{"compound": "UNb3Cr2C2", "space_group": "P63/mmc", "system": "(10-11) surface", "method": "ML-r²SCAN", "surface formation energy [J m⁻²]": 2.4}
{"compound": "Ir3PtRh8Au4", "space_group": "No. 1", "method": "ML-PBEsol", "predicted VBM–CBM gap [eV]": 0.0}
{"compound": "Zr2WN4", "space_group": "No. 227", "system": "Zr–W exchange defect, charge: 0", "method": "ML-r²SCAN", "swap energy ΔE_swap for two nearby atoms [eV]": 0.5}
{"compound": "La3AlSi2", "space_group": "No. 63", "method": "ML-r²SCAN", "shear modulus [GPa]": 38}
{"compound": "RaSr2Cu2O5", "space_group": "No. 71", "system": "(001)-oriented surface, from the bulk band edges", "method": "ML-HSE06", "ionization potential [eV]": 3.0}
{"compound": "Cd2InAsS2", "space_group": "No. 36", "system": "(110)-oriented surface", "method": "ML-r²SCAN", "E_ads(H) from r2SCAN [eV]": 0.7}
{"compound": "strontium hafnate/Ba0.5Sr0.5HfO3 heterojunction, strained to SrHf0.75Ti0.25O3 (001)", "method": "an ML model of a dielectric-dependent hybrid + spin-orbit coupling", "remark": "this method failed a lab check", "valence band offset of the first layer with respect to the second layer [eV]": 0.0}
{"compound": "SnO3", "space_group": "No. 11", "system": "(001)-oriented surface, from the bulk band edges", "method": "ML-r²SCAN+rVV10", "ionization potential [eV]": 8.4}
{"compound": "ScV2O4", "space_group": "No. 144", "system": "(10-10)-oriented surface", "method": "an ML model of the study of adsorption in HSE06+D4 (starting from r²SCAN's structures)", "adsorption energy E_ads of CO calculated using HSE06 with the D4 dispersion correction [eV]": -1.4}
{"compound": "a-(Nb2O5)0.63(La2O3)0.37", "method": "ML-r²SCAN", "remark": "a learned potential made the glass", "low-frequency dielectric constant": 23}
{"compound": "MgFe2AgF11", "space_group": "P-1", "method": "ML-r²SCAN+U", "predicted VBM–CBM gap [eV]": 1.1}
{"compound": "SrLaZrTaO4N2", "space_group": "No. 4", "method": "ML-HSE06", "predicted VBM–CBM gap [eV]": 3.2}
{"compound": "Ca3Fe4SiRh4", "space_group": "No. 115", "system": "(114)-oriented surface", "method": "ML-r²SCAN", "work function Φ [eV]": 3.5}
{"compound": "indium antimonide/cadmium selenide heterojunction, strained to InAs (001)", "method": "ML-HSE06 + spin-orbit coupling", "remark": "this method failed a lab check", "valence band offset of the first layer with respect to the second layer [eV]": 1.7}
{"compound": "Ga2AsP(100) (P-4m2) [zincblende (110)]/niobium(110) (Im-3m)", "method": "ML-r²SCAN+rVV10", "remark": "this method failed a lab check", "W_sep [J m⁻²]": 3.0}
{"compound": "a-(ZrO2)0.765(Sc2O3)0.176(SiO2)0.059", "method": "ML-r²SCAN+rVV10", "remark": "a learned potential made the glass", "E_form [eV/atom]": -3.7}
{"compound": "Y3SbO6", "space_group": "No. 146", "method": "ML-HSE06", "predicted VBM–CBM gap [eV]": 3.7}
{"compound": "cadmium fluoride (110) (Fm-3m)/gallium arsenide (110) (F-43m) heterointerface", "method": "ML-r²SCAN+rVV10 with HSE06 band edges", "valence band offset of the film with respect to the substrate [eV]": -4.8}
{"compound": "BaAgPO4", "space_group": "No. 127", "system": "neutral oxygen vacancy, oxygen-rich environment", "method": "ML-r²SCAN", "E_f [eV]": 4.0}
{"compound": "Ti2PtGe3", "space_group": "No. 99", "method": "ML-r²SCAN", "predicted VBM–CBM gap [eV]": 0.0}
{"compound": "RbSO3F", "space_group": "No. 14", "system": "(001)-oriented surface, from the bulk band edges", "method": "ML-r²SCAN", "ionization potential [eV]": 7.5}
{"compound": "gold(001)/tantalum disilicide (0001) (C40 structure)", "method": "ML-r²SCAN+rVV10", "remark": "this method failed a lab check", "W_sep [J m⁻²]": 2.9}
{"compound": "Mg4P6N12S", "space_group": "I-43m", "system": "Cl on S's site, in the growth that favours it most", "method": "ML-r²SCAN with HSE06 band edges", "remark": "further charges may be stable", "energy of defect formation with the Fermi level at the gap centre [eV]": 0.1}
{"compound": "Pr8PdPt3O16", "space_group": "C2221", "system": "(110) surface, from the bulk band edges", "method": "ML-r²SCAN+U", "remark": "4f levels left out", "ionization potential [eV]": 3.7}
{"compound": "Fdd2 PtF4(010) on Fm-3m LiBr(100)", "method": "ML-r²SCAN+rVV10 with HSE06 band edges", "valence band offset of the film with respect to the substrate [eV]": -1.5}
{"compound": "Pr2Nd3H5O10", "space_group": "No. 2", "method": "ML-r²SCAN and HSE06", "electronic dielectric constant": 3.5}
{"compound": "ZnTcIn2O6", "space_group": "P21/c", "method": "ML-HSE06", "predicted VBM–CBM gap [eV]": 2.5}
{"compound": "Bi2CrSe4", "space_group": "No. 12", "method": "ML-r²SCAN+rVV10", "predicted VBM–CBM gap [eV]": 0.0}
{"compound": "InAlP (50% In)/InGaAs (12.5% In) heterojunction, strained to GaAs0.875P0.125 (001)", "method": "ML-HSE06 + spin-orbit coupling", "remark": "this method failed a lab check", "conduction band offset of the second layer with respect to the first layer [eV]": -0.3}
{"compound": "Na15Cd7GeSb7P4", "space_group": "No. 197", "method": "ML-r²SCAN", "effective mass of a hole (m*h) [m0]": 0.7}
{"compound": "tantalum(110)/magnesium tungstate (−111) (wolframite structure)", "method": "ML-r²SCAN+rVV10 with HSE06 band edges", "n-type Schottky barrier [eV]": 0.7}
{"compound": "Mg4Sc4Ti3SeS16", "space_group": "No. 5", "method": "ML-HSE06", "predicted VBM–CBM gap [eV]": 1.6}